Estimates, from a fitted model

Columns: ML-estimated electrical resistivity ρ [μΩ cm]; ML-estimated thermal conductivity [W m⁻¹ K⁻¹]; ML-estimated Debye temperature [K]; ML-estimated compression modulus [GPa]
Ta6Si5 | 71, 16, 432, 224
SrAl0.81Ga0.19Ge | 90, 11, 275, 50.0
YMgSn4 | 43, 19, 234, 55
Nb2CoC (P6_3/mmc, hexagonal) | 56, 21, 418, 222
Ca3Cu2 | 19, 40, 241, 30.5
CaBiPd | 47, 17, 197, 68
Ni9As7Pt | 68, 13, 314, 150
Ta2Sc3 | 80, 11, 254, 89
Mn3Ni (Pnma, orthorhombic) | 80, 15, 420, 101
GeAu | 20, 38, 182, 95
NbPtSn (Pnma, orthorhombic) | 170, 4.9, 231, 165
Dy2Al4Ge2Rh (I4/mmm, tetragonal) | 49, 17, 334, 96
Ba2LiAlSn2 (P4/nmm) | 130, 1.3, 225, 33.8
ScCu2Ni | 14, 57, 356, 122
Ho2Fe3Si5 | 220, 4.0, 445, 143
ZnNi3O2 | 36, 22, 372, 162
LuSnH3 | 39, 17, 274, 57
InV2C | 37, 28, 477, 167
Sr2Li3Co4As5 | 80, 10, 294, 60
AsZrTaNbC4 | 160, 14, 580, 238
GaPTi12O3 | 130, 3.9, 451, 163
C2GeHf3 | 33, 28, 445, 201
Ti4.896Si2.984Sn0.0048Al0.1152 | 90, 11, 579, 138
Ti1.36Co2Sn0.64 (Fm-3m, cubic) | 77, 16, 409, 170